Machine-learning estimates, not calculations

| Compound | Functional | Work of separation [J m-2] |
|---|---|---|
| Ir4Si5(001)/Lu(0001) interface | ML-predicted r²SCAN+rVV10 | 4.2 |
| ZnSb2O6(101)/FeBO3(10-11) interface | ML-predicted r²SCAN+rVV10 | 1.6 |
| Ru(10-10)/HfB2(11-20) interface | ML-predicted r²SCAN+rVV10 | 4.9 |
| NiS(11-20)/ZrGe(010) interface | ML-predicted r²SCAN+rVV10 | 2.1 |